Learned estimates of DFT results for materials that may not exist (not simulated directly).

In<sub>0.125</sub>Al<sub>0.875</sub>As<sub>0.0625</sub>P<sub>0.9375</sub>/Al<sub>x</sub>Ga<sub>1−x</sub>As (x = 0.5625) interface, pseudomorphic on GaP(001) / ML-HSE06 + SOC / predicted bandgap of the second layer 1.5 eV
tetragonal Sr<sub>4</sub>MnBi<sub>4</sub> in P4<sub>2</sub>/nmc / ML-r2SCAN+rVV10 / predicted E<sub>g</sub>^SOC 0.0 eV
cubic InAsF<sub>6</sub> in F-43m / ML-r2SCAN + SOC / r2SCAN E<sub>g</sub> w/ SOC 4.1 eV
monoclinic C<sub>20</sub>H<sub>14</sub>N<sub>2</sub>S<sub>2</sub> in P2<sub>1</sub>/c / ML-r2SCAN+rVV10 shifted to the HSE06 gap / predicted E<sub>onset</sub> − E<sub>g</sub> 0.06 eV
BaAg2SiSeS3 in Cm / ML-r2SCAN+rVV10 / predicted slope of E<sub>g</sub> versus the natural logarithm of volume 0.6 eV
triclinic C<sub>14</sub>H<sub>26</sub>MnCl<sub>6</sub> in P-1 / ML-r2SCAN+rVV10 / logarithmic volume derivative of the magnetic moment 0.0
CsMnW3Si8N16 in P-6m2 / ML-DFT-r2SCAN / density 5.4 g cm⁻³
orthorhombic Ag<sub>3</sub>Pt<sub>2</sub>Sn in Fddd / ML-DFT-r2SCAN / absorptive part of the interband relative permittivity at 0.75 eV 46
CsZnRhF6 in Imma / ML-DFT-r2SCAN / m<sub>e</sub>*[001] 9 m₀
cubic Hf<sub>11</sub>Fe<sub>4</sub>Sb<sub>9</sub> in I4<sub>1</sub>32 / ML-DFT-r2SCAN / predicted E<sub>g</sub>^SOC 0.0 eV
rhombohedral LaCo<sub>2</sub>FGa<sub>4</sub> in R-3m / ML-DFT-r2SCAN / worst-axis ρ<sub>0λ</sub> 82 ×10⁻¹⁶ Ω m²
MgBeTe2 in I-42d, at 300 K / ML-DFT-r2SCAN / percentage of lattice thermal conductivity from wave-like tunnelling 1